# Estimates from a network trained on simulations for possibly hypothetical materials (not simulated directly)

LiFeV₂O₇ (P1̄) by ML-r2SCAN+U shifted to the HSE06 gap → refractive index n (λ → ∞) 2.12
Ta₄GaAlCo₂ (P6̄m2) by ML-r²SCAN → ħω of the lowest plasmon 19.6 eV
Dy₂Ti (Pnma) by ML-r²SCAN → resistivity–mean free path product along the worst axis 51 ×10⁻¹⁶ Ω m²
GaAl₂MnO₆ (Pbcn) by ML-r2SCAN+U → estimated minimum direct band gap 1.57 eV